Compound & Space group & Case & Method & Remark & Ionisation energy [eV] \\
\hline
triclinic ScMo$_6$F$_{13}$(01$\bar{1}$) surface & P$\bar{1}$ & from the bulk band edges & ML-r2SCAN+U+rVV10 & - & 5.89 \\
cubic PaRhSn(110) surface & F$\bar{4}$3m & from the bulk band edges & ML-HSE06 & - & 4.03 \\
tetragonal MgZnF$_4$(101) surface & I4$_1$/a & from the bulk band edges & ML-r²SCAN & - & 8.95 \\
monoclinic Gd$_2$CaO$_4$(112) surface & C2/m & from the bulk band edges & ML-r²SCAN & - & 5.30 \\
tetragonal CdBeSe$_2$(116) surface & I$\bar{4}$2d & from the bulk band edges & ML-HSE06 & - & 6.36 \\
orthorhombic NaGa$_3$O$_5$(100) surface & Pna2$_1$ & from the bulk band edges & ML-r²SCAN & - & 6.85 \\
hexagonal BaSO$_4$(10$\bar{1}$2) surface & P6$_2$22 & from the bulk band edges & ML-r²SCAN & - & 7.25 \\
Ga2Te3 & C2/m & (20-1) surface, from the bulk band edges & ML-HSE06 & - & 5.19 \\
orthorhombic BiTaO$_4$(110) surface & Pnc2 & from the bulk band edges & ML-HSE06 & - & 7.00 \\
Ga3InSe6 & Cmc21 & (100) surface, from the bulk band edges & ML-r2SCAN+rVV10 & - & 6.06 \\
Er2S3 & Pnma & (210) surface, from the bulk band edges & ML-HSE06 & 4f levels left out & 5.79 \\
Ba2Pt(OH)8 & P21/c & (100) surface, from the bulk band edges & ML-HSE06 & - & 5.82 \\
monoclinic PTeSe(20$\bar{1}$) surface & C2/m & from the bulk band edges & ML-r2SCAN+rVV10 & - & 4.65 \\
monoclinic CsNb(PO$_4$)$_2$(101) surface & C2/m & from the bulk band edges & ML-r²SCAN & - & 7.95 \\
orthorhombic YMgO(BO$_3$) & Pnma & (001) surface, from the bulk band edges & ML-r²SCAN & - & 6.35 \\
monoclinic Cr(SO$_4$)F(110) surface & C2/c & from the bulk band edges & ML-r2SCAN+U & - & 9.08 \\
monoclinic Ba$_2$TaN$_3$(20$\bar{1}$) surface & C2/c & from the bulk band edges & ML-HSE06 & - & 3.28 \\
Cs2BaTe2 & Ibam & (110) surface, from the bulk band edges & ML-r2SCAN+rVV10 & - & 3.42 \\
monoclinic LiDyP$_4$O$_{12}$(201) surface & C2/c & from the bulk band edges & ML-HSE06 & 4f levels left out & 10.07 \\
triclinic La$_2$Si$_2$O$_7$(01$\bar{1}$) surface & P$\bar{1}$ & from the bulk band edges & ML-r²SCAN & - & 7.03 \\
tetragonal BaScCoO$_4$(110) surface & I4mm & from the bulk band edges & ML-HSE06 & - & 5.80 \\
hexagonal OsSi$_2$(10$\bar{1}$0) surface & P6$_2$22 & from the bulk band edges & ML-r²SCAN & - & 4.53 \\
Sr3CdNi4O8 & P42/nnm & (111) surface, from the bulk band edges & ML-HSE06 & - & 4.59 \\
monoclinic FePO$_4$(11$\bar{1}$) surface & P2/c & from the bulk band edges & ML-HSE06 & - & 9.33 \\
trigonal LaSc(VO$_4$)$_2$(10$\bar{1}$3) surface & P$\bar{3}$m1 & from the bulk band edges & ML-r²SCAN & - & 7.69 \\
monoclinic Sr$_2$SnGeS$_4$(20$\bar{1}$) surface & Cm & from the bulk band edges & ML-r2SCAN+rVV10 & - & 4.29 \\
trigonal MgTi$_2$S$_5$(0001) surface & P$\bar{3}$ & from the bulk band edges & ML-HSE06 & - & 6.63 \\
tetragonal CuGeN$_2$(101) surface & I$\bar{4}$2d & from the bulk band edges & ML-HSE06 & - & 6.23 \\
monoclinic ZnSiAs$_2$(100) surface & P2$_1$/c & from the bulk band edges & ML-r²SCAN & - & 4.83 \\
LaSeF & P-1 & (21-1) surface, from the bulk band edges & ML-r²SCAN & - & 5.48 \\
monoclinic Na$_6$(PN$_4$)$_2$·H$_2$N(101) surface & C2/c & from the bulk band edges & ML-r²SCAN & - & 3.98 \\
trigonal Ba$_2$H$_3$F(01$\bar{1}$3) surface & P$\bar{3}$m1 & from the bulk band edges & ML-HSE06 & - & 3.96 \\